Properties predicted by machine learning for possibly hypothetical materials (not first-principles results).

Crystal & Symmetry & Theory & Result \\
\hline
Cd4SbPBr2 & Pc & ML-r2SCAN+rVV10 & hole effective mass m_h* 0.80 m_0 \\
La2YAl3Se9 & P2_1/c & ML-r2SCAN meta-GGA & hole effective mass m_h* 1.16 m_0 \\
MgFe5Cr(PO4)6 & P1 & ML-r2SCAN+U & hole effective mass m_h* 27.1 m_0 \\
K4Na5Cd2SnP5 & Cc & ML-r2SCAN+rVV10 & hole effective mass m_h* 1.43 m_0 \\
CoSb2Se4 & C2/m & ML-r2SCAN meta-GGA & hole effective mass m_h* 0.87 m_0 \\
CaH2 (calcium dihydride) & Pnma & ML-r2SCAN meta-GGA & hole effective mass m_h* 1.26 m_0 \\
YInTeSe & R3m & ML-r2SCAN+rVV10 & hole effective mass m_h* 0.238 m_0 \\
SnSeO & P3m1 & ML-r2SCAN+rVV10, without spin-orbit coupling, averaged at 300 K, over all directions & average hole effective mass 0.90 m_0 \\
CoMo2Sb2O10 & P4bm & ML-r2SCAN+U & hole effective mass m_h* 5.5 m_0 \\
Rb2VF5 & R3m & ML-r2SCAN+U & hole effective mass m_h* 34 m_0 \\
Cs3Ga3Te2S4 & C2/c & ML-r2SCAN+rVV10 & hole effective mass m_h* 2.15 m_0 \\
PbNPH6F3 & Pm & ML-r2SCAN+rVV10 & hole effective mass m_h* 0.51 m_0 \\
K2Ra3Ni5PoO12 & C2/m & ML-r2SCAN+U & hole effective mass m_h* 6.9 m_0 \\
C14H24Ge2 & C2/m & ML-r2SCAN+rVV10 & hole effective mass m_h* 4.4 m_0 \\
Na3Ca3AsP2 & P-62m & ML-r2SCAN+rVV10 & hole effective mass m_h* 0.55 m_0 \\
CrSnF7 & P2_1/c & ML-r2SCAN+U & hole effective mass m_h* 25.9 m_0 \\
LiBaPO4 (lithium barium orthophosphate) & P6_3 & ML-r2SCAN meta-GGA & hole effective mass m_h* 6.2 m_0 \\
CsNbH6 & C2/c & ML-r2SCAN+rVV10 & hole effective mass m_h* 2.68 m_0 \\
K2BaTe2 & Ibam & ML-r2SCAN+rVV10 & hole effective mass m_h* 2.27 m_0 \\
In2Ge3SiS2 & P3m1 & ML-HSE06 with spin-orbit coupling where it matters, averaged at 300 K, over all directions & ⟨m_h*⟩ (HSE06) 0.33 m_0 \\
Ra2F2Te & I4/mmm & ML-r2SCAN+rVV10 & hole effective mass m_h* 1.01 m_0 \\
YIrWO6 & Pna2_1 & ML-r2SCAN meta-GGA & hole effective mass m_h* 4.0 m_0 \\
Li2SiSnS4 & Pmn2_1 & ML-r2SCAN meta-GGA & hole effective mass m_h* 0.77 m_0 \\
Na3Ca2F7 & I4/mmm & ML-r2SCAN meta-GGA & hole effective mass m_h* 5.8 m_0 \\